Surrogate-model predictions

## C [Fd-3m], nearest-neighbor pair of a N_i interstitial and an extra, interstitial H atom
surrogate HSE06 results
remark: shallow levels aren't counted
position of the +1/0 level above the VBM: 0.68 eV